Values estimated by a neural network for materials that may not exist.

When TiLuSbO6 (No. 18) is calculated with ML-HSE, the predicted band gap is 4.64 eV.
When ordered Mg0.75Hg0.25Br2 (No. 166) is calculated with ML-HSE, the predicted band gap is 2.98 eV.
When Bi4N2Te3 (No. 164) is calculated with ML-HSE06+D3, the predicted band gap is 0.39 eV.
When ordered Mg0.5Hg0.5Te (No. 160) is calculated with ML-G0W0 with spin-orbit coupling, the predicted band gap is 0.99 eV.
We ran ML-HSE on Nb2Sr5O10 (No. 1) and found that its predicted band gap is 4.45 eV.
When Au2GeS3 (No. 21) is calculated with ML-HSE, the predicted band gap is 1.99 eV.
When BiTeSe (No. 12) is calculated with ML-HSE06 with spin-orbit coupling, the predicted band gap is 0.21 eV.
When ZnGa2S4 (I-42m) is calculated with ML-HSE06+D3, the predicted band gap is 3.23 eV.